Estimated by a model fitted to DFT

We ran estimated HSE06 on C migration by the interstitial mechanism in HfO2 in P21/c (monoclinic, charge 0) and found that its migration barrier is 2.35 eV.